Machine-learning estimates, not calculations

formula & symmetry & system & method & remark & result \\
\hline
HfO2 & Pca21 & interstitial Be next to interstitial vanadium (V, which isn't a vacancy) & surrogate HSE06 hybrid DFT & - & pairing energy (positive means attraction) for Beᵢ× + vanadiumᵢ• -> (Beᵢ-vanadiumᵢ)• 0.67 eV \\
monoclinic ZrO2 & P21/c & 1NN complex of B at a site normally held by Zr with the P_Zr substitutional defect & ML-HSE06 & shallow levels aren't counted & energy of the 0/-2 transition above the valence band top 4.23 eV \\
wurtzite GaN & - & Zn-on-Ga substitution next to Mn substituting for Ga & estimated HSE06 & - & binding energy associated with Mn_Ga(0) + Zn_Ga(-1) → Mn_Ga–Zn_Ga(-1) 0.2 eV \\
wurtzite AlN & P63mc & C_Al-Mo_Al pair & ML-predicted HSE06 & - & pair binding energy (C_Al(+1) + Mo_Al(0) → C_Al–Mo_Al(+1)) 0.78 eV \\
4H-SiC & - & Bi_Si–V_Si complex, q = -1 & surrogate r2SCAN & - & diffusion barrier 4.13 eV \\
α-Al2O3 & - & Ga_Al-P_Al pair & estimated HSE06 & - & binding energy (attraction positive) for Ga_Al(-2) + P_Al(-4) → Ga_Al–P_Al(-6) -0.64 eV \\
h-BN & - & 1NN complex of In occupying one B site with N at a site normally held by B & ML-HSE06 & shallow levels aren't counted & E_C − ε(-1/-2) 0.57 eV \\
α-quartz SiO2 & - & Sc on Si's site next to Se on O's site & ML-estimated HSE06 & - & E_B (neutral) 2.29 eV \\